SrSn₅ [Pmma]; ML-r2SCAN+rVV10; predicted band gap Eg 0.00 eV